Surrogate-model predictions

At the ML-predicted r2SCAN+rVV10 level, Pm-3m LaZn(110) on P63/mmc MgMoN2(0001) (remark: this method failed a lab check: work of separation) shows an ideal work of separation (W_sep) of 2.5 J m-2.
At the ML-predicted r2SCAN+rVV10 level, P21/c La2Si2O7(001) on I-42m Cu2ZnGeSe4(001) shows an ideal work of separation (W_sep) of 0.7 J m-2.
At the ML-predicted r2SCAN+rVV10 level, P-3m1 Nd₂O₃(01-11) on a Fdd2 PdF₄(110) substrate shows an ideal work of separation (W_sep) of 2.9 J m-2.
At the ML-predicted r2SCAN+rVV10 level, P-4m2 HgCdTe₂(100) [zincblende (110)] on a Pbcn AlTaO₄(010) substrate shows an ideal work of separation (W_sep) of 0.5 J m-2.
At the ML-predicted r2SCAN+rVV10 level, Pm-3m TmIn3(100) on Pnnm CaBr2(010) (remark: this method failed a lab check: work of separation) shows an ideal work of separation (W_sep) of 0.5 J m-2.
According to ML-predicted r2SCAN+rVV10, Cmcm YSi(010) on a Fd-3m Si(100) substrate (remark: this method failed a lab check: work of separation) has an ideal work of separation (W_sep) of 1.9 J m-2.
According to ML-predicted r2SCAN+rVV10, I-4 Cu₂ZnGeTe₄(001) on a Fm-3m TbN(100) substrate has an ideal work of separation (W_sep) of 1.1 J m-2.
According to ML-predicted r2SCAN+rVV10, Fd-3m HfMo₂(111) on a P6₃/mmc Hf(0001) substrate has an ideal work of separation (W_sep) of 5.8 J m-2.
At the ML-predicted r2SCAN+rVV10 level, Imma NiFe₂O₄(100) [spinel (110)] on an Ia-3 Sc₂O₃(110) substrate shows an ideal work of separation (W_sep) of 1.6 J m-2.
According to ML-predicted r2SCAN+rVV10, Im-3m Fe(100) on a P4/nmm NdSF(001) substrate (remark: this method failed a lab check: work of separation) has an ideal work of separation (W_sep) of 1.9 J m-2.
At the ML-predicted r2SCAN+rVV10 level, P6₃/mmc Tl(10-11) on an I4₁/amd Sn(110) substrate shows an ideal work of separation (W_sep) of 1 J m-2.
According to ML-predicted r2SCAN+rVV10, I4/mmm Rb₂HgO₂(001) on a P4₂/mnm MgSb₂O₆(100) substrate has an ideal work of separation (W_sep) of 0.4 J m-2.
According to ML-predicted r2SCAN+rVV10, Pbcn W₂C(010) on an I4/mcm Ta₅Si₃(110) substrate has an ideal work of separation (W_sep) of 6.2 J m-2.
At the ML-predicted r2SCAN+rVV10 level, I4/mmm NbGa₃(101) on an I4/mcm CoSn₂(101) substrate shows an ideal work of separation (W_sep) of 2.1 J m-2.
At the ML-predicted r2SCAN+rVV10 level, P6₃/mmc Hf(0001) on a Fm-3m PbS(111) substrate (remark: this method failed a lab check: work of separation) shows an ideal work of separation (W_sep) of 2.8 J m-2.
At the ML-predicted r2SCAN+rVV10 level, Pm-3m HoTl(111) on F-43m InSb(111)A (remark: this method failed a lab check: work of separation) shows an ideal work of separation (W_sep) of 1.8 J m-2.
At the ML-predicted r2SCAN+rVV10 level, Ce(111) in contact with fluorite-structured CdF₂(110) (remark: this method failed a lab check: a work of adhesion's change between two substrates) shows a separation work of 3 J m-2.
At the ML-predicted r2SCAN+rVV10 level, P4132 Ta3Al2C(110) on Pm-3m K3AuO(110) (remark: this method failed a lab check: work of separation) shows an ideal work of separation (W_sep) of 1.8 J m-2.
At the ML-predicted r2SCAN+rVV10 level, Pm-3m VRh₃(100) on a Pmmn RuB₂(001) substrate shows an ideal work of separation (W_sep) of 4.8 J m-2.
At the ML-predicted r2SCAN+rVV10 level, Fd-3m Bi₂Ir₂O₇(100) on a Pnma NiSi(001) substrate shows an ideal work of separation (W_sep) of 3.3 J m-2.
According to ML-predicted r2SCAN+rVV10, P6₃/mmc Ru(0001) on a Pa-3 PdAs₂(111) substrate has an ideal work of separation (W_sep) of 3.7 J m-2.
At the ML-predicted r2SCAN+rVV10 level, Fm-3m KCl(100) on an I-4m2 KGa₃(112) substrate shows an ideal work of separation (W_sep) of 0.3 J m-2.
At the ML-predicted r2SCAN+rVV10 level, Fd-3m LaMg2(111) on Im-3m Mo(100) shows an ideal work of separation (W_sep) of 3 J m-2.
At the ML-predicted r2SCAN+rVV10 level, I-4 Zr₃Te(110) on a Cmcm YGe(001) substrate shows an ideal work of separation (W_sep) of 3.1 J m-2.
According to ML-predicted r2SCAN+rVV10, Cmcm ZrTe₅(010) on a P6₃/mmc InSe(0001) substrate (remark: this method failed a lab check: work of separation) has an ideal work of separation (W_sep) of 0.2 J m-2.
At the ML-predicted r2SCAN+rVV10 level, P6/mmm ZrB₂(0001) on a F-43m BeTe(111)B substrate (remark: this method failed a lab check: work of separation) shows an ideal work of separation (W_sep) of 2 J m-2.
At the ML-predicted r2SCAN+rVV10 level, Pm-3m SrZrO3(110) on F-43m CdSe(110) shows an ideal work of separation (W_sep) of 1.2 J m-2.
According to ML-predicted r2SCAN+rVV10, P4/mbm Ta3B2(100) on F-43m BP(100) (remark: this method failed a lab check: work of separation) has an ideal work of separation (W_sep) of 5.1 J m-2.
According to ML-predicted r2SCAN+rVV10, Fm-3m Ni(111) on a P6₃/mmc Al₅C₃N(0001) substrate (remark: this method failed a lab check: work of separation) has an ideal work of separation (W_sep) of 1.9 J m-2.
At the ML-predicted r2SCAN+rVV10 level, Pm-3n Mo₃Ge(111) on a R3m Sb₂TeSe₂(0001) substrate (remark: this method failed a lab check: work of separation) shows an ideal work of separation (W_sep) of 2.5 J m-2.
At the ML-predicted r2SCAN+rVV10 level, CoAl(110) in contact with In₂O₃(01−12) (corundum type) (remark: this method failed a lab check: a work of adhesion's change between two substrates) shows a separation work of 2.1 J m-2.
According to ML-predicted r2SCAN+rVV10, RuAl(110) on Ru-ended RuSi(111) (caesium chloride structure) (remark: this method has passed no lab check, and failed one on pairs that react) has a separation work of 3.8 J m-2.